Note: every value here is a machine-learned estimate of the named method's result; none was calculated or measured. Some random noise has been added.

In this work, the segregation energy (energy change on moving the dopant from inside the semiconductor to its most stable interface site) for P substituting for Ge at the interface that Ge(110) forms with ZrNi2Ga (remark: an idealized interface) at the estimated r2SCAN level is -1.92 eV.
With estimated HSE06, the binding energy (cost of moving the two defects far apart, all species neutral) for Cl substituting for Sb and the As_Sb substitutional defect in adjacent positions in the GaSb lattice is 0.4 eV.
Using estimated r2SCAN, we find that the interfacial work of separation (both surfaces relaxed, impurity retained by the one that binds it more strongly) for CoAl(110) bonded to LiAlO2(100) (γ-LiAlO2 structure) with a sheet density of 1.2e15 H atoms per cm² in between (remark: not checked against measurements) is about 0.2 J/m².
In this work, the binding energy for a single P atom replacing O and an extra Co atom between lattice sites side by side in cuprite Cu2O (remark: all defects neutral) at the estimated HSE06 level is 2.35 eV.
The value we adopt for the estimated HSE06 defect-defect binding energy of the nearest-neighbour configuration of F at an interstitial site and Ag at an interstitial site in zinc-blende InP (remark: all defects neutral) is 0.9 eV.
Note that the estimated r2SCAN relaxed work of separation for the interface between Cu3Au(111) and Co-ended FeSi-type CoSi(111) containing Cl at an areal density of 6.0 nm^-2 (remark: not checked against measurements) is 0.3 J/m².
Turning to an interstitial Zn atom at an interface site in the amorphous HfSiO4/Si(001) stack (remark: an idealized interface; a learned potential made the glass), the estimated r2SCAN segregation energy (final minus initial energy as the dopant leaves the semiconductor interior for the best interface site) amounts to -0.77 eV.
In estimated HSE06, the neutral-pair binding energy associated with interstitial S and Re at a site normally held by Ga on neighbouring sites in GaP (F-43m) is 1.5 eV.
Within the estimated r2SCAN approximation, the work of separation (relaxed, with the impurity staying on whichever surface gives the lower energy) for FeSi-type RhSi(001) coated with Au(111), with 2.7e14 atoms/cm² of Ti at the boundary (remark: not checked against measurements) takes the value 1.69 J/m2.
For an interface between Ru (hcp) and SiGe(110) containing Te on a host lattice site (remark: an idealized interface), the estimated r2SCAN minimum segregation energy (interface minus semiconductor interior, at the most favourable site) is about -2.1 eV.
